Estimated by a model fitted to DFT

- 4H-CSi, vanadium in an interstitial position paired with Cr in an interstitial position: estimated HSE06 hybrid DFT binding energy for E$_F$ at the VBM (positive = bound) -1.48 eV